CrCu/HfO2
functional: ML-r2SCAN meta-GGA
remark: a learned potential made the glass
unrelaxed work of separation: 1.61 J/m²

largely disordered LuPt on amorphous HfO2
functional: ML-r2SCAN meta-GGA
remark: a learned potential made the glass
unrelaxed work of separation: 3.79 J/m²

largely disordered FeMg/HfO2
functional: ML-r2SCAN meta-GGA
remark: a learned potential made the glass
unrelaxed work of separation: 2.78 J/m²

crystalline HfTi/Al2O3
functional: ML-r2SCAN meta-GGA
remark: a learned potential made the glass
unrelaxed work of separation: 4.25 J/m²

V3Ru/ZrO2, interfacial oxygen 4.5 nm⁻²
functional: ML-r2SCAN meta-GGA
remark: a learned potential made the glass
unrelaxed work of separation: 3.60 J/m²

largely disordered SnZr/Al2O3
functional: ML-r2SCAN meta-GGA
remark: a learned potential made the glass
unrelaxed work of separation: 1.45 J/m²

TiHf/HfSiO4
functional: ML-r2SCAN meta-GGA
remark: a learned potential made the glass
unrelaxed work of separation: 3.26 J/m²

Sn3Bi/ZrO2
functional: ML-r2SCAN meta-GGA
remark: a learned potential made the glass
unrelaxed work of separation: 0.35 J/m²

crystalline PtW on amorphous Al2O3 with 4.5 O/nm² between them
functional: ML-r2SCAN meta-GGA
remark: a learned potential made the glass
unrelaxed work of separation: 2.16 J/m²

crystalline Hf3NbN4/ZrO2
functional: ML-r2SCAN meta-GGA
remark: a learned potential made the glass
unrelaxed work of separation: 2.94 J/m²

crystalline W3MoN4 on amorphous HfSiO4 with 7 O/nm² between them
functional: ML-r2SCAN meta-GGA
remark: a learned potential made the glass
unrelaxed work of separation: 2.29 J/m²

LaSi/Al2O3, interfacial oxygen 4.5 nm⁻²
functional: ML-r2SCAN meta-GGA
remark: a learned potential made the glass
unrelaxed work of separation: 2.66 J/m²

Os3Pt/ZrO2
functional: ML-r2SCAN meta-GGA
remark: a learned potential made the glass
unrelaxed work of separation: 2.03 J/m²

largely disordered NiSr/Al2O3, interfacial oxygen 2 nm⁻²
functional: ML-r2SCAN meta-GGA
remark: a learned potential made the glass
unrelaxed work of separation: 2.78 J/m²

crystalline Cr3Zr/Al2O3
functional: ML-r2SCAN meta-GGA
remark: a learned potential made the glass
unrelaxed work of separation: 3.63 J/m²

crystalline OsW on amorphous ZrO2 with 2 O/nm² between them
functional: ML-r2SCAN meta-GGA
remark: a learned potential made the glass
unrelaxed work of separation: 3.03 J/m²